# Learned estimates of DFT results for possibly hypothetical materials

compound  symmetry  system  method  remark  transition level above valence band (0/-1) [eV]
MgSnAsP  I212121  O on As's site  ML-HSE06  further charges may be stable  0.89
BaZn2(PO4)2  P21/c  Na on Ba's site  ML-HSE06  further charges may be stable  0.65
monoclinic K₂YHfF₉  C2/c  H in an interstitial position  ML-r2SCAN with HSE06 band edges  further charges may be stable  6.45
cubic ZrAuIn  F-43m  substitutional C on the In site  ML-HSE06  further charges may be stable  0.34
trigonal Cu₂ScGaO₄  P-3m1  substitutional F on the O site  ML-DD-RSH-CAM  further charges may be stable  3.41
P-phase Cu₂MoS₄  -  substitutional P on the S site  ML-HSE06  further charges may be stable  1.14
hexagonal LaZn₃P₃  P6₃/mmc  substitutional N on the P site  ML-HSE06  further charges may be stable  1.02
BaSr2AlO4F  I4/mcm  S on F's site  ML-r2SCAN with HSE06 band edges  further charges may be stable  1.20
monoclinic Zn₂Al₂PN₅  P2₁  N-on-Zn antisite defect  ML-r2SCAN with HSE06 band edges  further charges may be stable  2.29
monoclinic Sr₂UO₄  P2₁/c  substitutional Al on the U site  ML-r2SCAN with HSE06 band edges  further charges may be stable  0.77
tetragonal SrWO₄  I4₁/a  substitutional Zn on the Sr site  ML-r2SCAN with HSE06 band edges  further charges may be stable  5.24
tetragonal ZnBeSe₂  I-42d  substitutional Li on the Be site  ML-r2SCAN with HSE06 band edges  further charges may be stable  0.23
monoclinic PdGeS₃  C2/m  substitutional Sb on the Ge site  ML-r2SCAN+rVV10 with HSE06 band edges  further charges may be stable  1.69
tetragonal AgZn₂GaO₄  I-42m  substitutional H on the O site  ML-HSE06  further charges may be stable  1.96
monoclinic Hg₂Ge₂AsP₃  C2  P monovacancy  ML-r2SCAN with HSE06 band edges  further charges may be stable  0.25
tetragonal Ca₂ZrO₄  I4/mmm  Ca monovacancy  ML-HSE06  further charges may be stable  0.76